Surrogate-model predictions

3C-silicon carbide, Ge_C–C_Si / surrogate HSE06 / binding energy Eb for EF = Ev + Eg/2 (positive if bound) 1.45 eV
monoclinic hafnium oxide, Ca_Hf–As_O / estimated HSE06 (remark: shallow levels aren't counted) / transition level ε(+/0) measured down from the CBM 3.01 eV